Estimates for ideal, clean interfaces

Pm-3m ScPt3(110) on Pnma Bi2S3(100) was studied in ML-predicted r2SCAN+rVV10 (remark: this method failed a lab check: work of separation), where its work of separation equals 1.62 J m-2.
cubic SrO(100)/tetragonal PbClF(001) was studied in ML-predicted r2SCAN+rVV10, where its work of separation equals 0.33 J m-2.
CrB-type NiB(110)/trigonal Er₂O₂Se(011̄1) was studied in ML-predicted r2SCAN+rVV10 (remark: this method failed a lab check: work of separation), where its work of separation equals 1.29 J m-2.
rhombohedral Ni₃Se₂(101̄1)/hexagonal MnBi(101̄0) was studied in ML-predicted r2SCAN+rVV10, where its work of separation equals 0.86 J m-2.
cubic Pd₃Sn(111)/hexagonal BaAg₅(0001) was studied in ML-predicted r2SCAN+rVV10, where its work of separation equals 2.34 J m-2.
Cr(110) deposited on fluorite-type NiSi₂(110) was studied in ML-predicted r2SCAN+rVV10 (remark: this method has passed no lab check, and failed one on pairs that react), where its work of separation equals 3.84 J m-2.
hexagonal YB₂(101̄1)/CrB-type NiB(111) was studied in ML-predicted r2SCAN+rVV10, where its work of separation equals 3.09 J m-2.
P4/mmm TiAl(101) on R-3 ZnPdF6(0001) was studied in ML-predicted r2SCAN+rVV10 (remark: this method failed a lab check: work of separation), where its work of separation equals 6.01 J m-2.
hexagonal LaCu₂(101̄0)/orthorhombic YCuS₂(001) was studied in ML-predicted r2SCAN+rVV10 (remark: this method failed a lab check: work of separation), where its work of separation equals 1.32 J m-2.
Within ML-predicted r2SCAN+rVV10, tetragonal FePt(101)/cubic Ge(111) (remark: this method failed a lab check: work of separation) is found to have a work of separation of 2.17 J m-2.
Within ML-predicted r2SCAN+rVV10, hexagonal TaB₂(101̄1)/orthorhombic TaVO₅(100) (remark: this method failed a lab check: work of separation) is found to have a work of separation of 0.66 J m-2.
body-centered tetragonal Pa(110)/SiC(111)A (F4̄3m) was studied in ML-predicted r2SCAN+rVV10 (remark: this method failed a lab check: work of separation), where its work of separation equals 5.16 J m-2.
cubic TiN(100)/B1 ErAs(100) was studied in ML-predicted r2SCAN+rVV10, where its work of separation equals 1.24 J m-2.
Within ML-predicted r2SCAN+rVV10, Fm-3m Ag(100) on R-3m RbHoS2(10-14) (remark: this method failed a lab check: work of separation) is found to have a work of separation of 0.83 J m-2.
Within ML-predicted r2SCAN+rVV10, bct In(110)/cubic SrZrO₃(110) (remark: this method failed a lab check: work of separation) is found to have a work of separation of 0.68 J m-2.
Within ML-predicted r2SCAN+rVV10, P212121 BaSiO3(001) on P-3m1 MgO2H2(0001) is found to have a work of separation of 0.7 J m-2.
Within ML-predicted r2SCAN+rVV10, D03 LaMg₃(110)/cubic GaSb(110) (remark: this method failed a lab check: work of separation) is found to have a work of separation of 1.55 J m-2.
P4/mmm FeNi(001) on P-62m Pd2Si(10-10) was studied in ML-predicted r2SCAN+rVV10, where its work of separation equals 3.8 J m-2.
CuPd(110) deposited on rock salt-type TaC(110) was studied in ML-predicted r2SCAN+rVV10 (remark: this method has passed no lab check, and failed one on pairs that react), where its work of separation equals 3.96 J m-2.
Within ML-predicted r2SCAN+rVV10, Pnma TiB(101) on Fm-3m HgPo(100) is found to have a work of separation of 3.02 J m-2.
cementite-type Cr₃C(010)/trigonal Ta₂C(101̄0) was studied in ML-predicted r2SCAN+rVV10, where its work of separation equals 6.83 J m-2.
Within ML-predicted r2SCAN+rVV10, Cmce KO(010) on R-3m NaTlO2(10-14) is found to have a work of separation of 0.58 J m-2.
Be(0001) on Cu2O(111) (cuprite structure) was studied in ML-predicted r2SCAN+rVV10 (remark: this method failed a lab check: a work of adhesion's change between two substrates), where its work of separation equals 2.95 J m-2.
Within ML-predicted r2SCAN+rVV10, Pm-3m AuZn(100) on C2/c LaNbO4(110) (remark: this method failed a lab check: work of separation) is found to have a work of separation of 1.02 J m-2.